Crystal; Symmetry; Method; Remark; Result
TaVS₄F₂; P1; ML-HSE06; -; predicted Eg^dir 1.5 eV
Ba8IrPdAu2; P2/m; ML-r²SCAN; -; ωp,max 2.1 eV
CaV₂(SO₄)₃; P6₃/m; ML-r²SCAN; -; mn* parallel to the (001) plane 14 mₑ
NaDySe₂; R-3m; ML-r²SCAN+rVV10 shifted to the HSE06 gap; -; n at 589 nm 2.5
a-LaBSiOx (La:B:Si = 70:26:4); -; ML-r²SCAN with HSE06's shift; "a learned potential made the glass; this method failed a lab check"; refractive index n at λ = 633 nm 1.96
Cs₂TiGe₃O₉; P6₃/m; ML-r²SCAN; -; Poisson's coefficient ν 0.25
W3(PO4)4; P21/c; ML-r²SCAN+U shifted to the HSE06 gap; -; ideal PCE at 0.5 μm absorber thickness (direct transitions only) 19 %
Sr5As2O2; Ima2; ML-r²SCAN+rVV10 and r²SCAN; -; stiffness coefficient c13 30 GPa
Y₂Mg₃P₄; I4₁22; ML-r²SCAN+rVV10; -; energy separation between the two lowest conduction bands 0.2 eV
Sr₄ZrN₄; P-1; ML-GW (G₀W₀@r²SCAN); -; bandgap calculated with spin–orbit coupling (SOC) 2.0 eV
MgZnAl₄Ge₂As₈; Pm; ML-r²SCANh; -; net magnetic moment μ 0.00 μB/atom
Os(0001)/berlinite-type AlPO₄(10−12) interface; -; ML-r²SCAN+rVV10; this method failed a lab check; contact angle (CA) 136 deg